Predictions of a model fitted to DFT for possibly hypothetical materials.

We ran ML-r2SCAN on Pa$_3$Rh$_3$As$_4$ (I-43d, No. 220) and found that its static dielectric constant is 52.3.